# Surrogate-model predictions for real and hypothetical materials (not first-principles results)

- HfCd8Sn4Ge3P16 (No. 82): ML-r2SCAN shear modulus 31.4 GPa
- Pr2Sn2O7 (No. 44): ML-HSE06 static dielectric constant 19.1